crystal; symmetry; functional; formation energy [eV/atom]
rhombohedral SiBrH2; R-3c; ML-rev-vdW-DF2; -0.22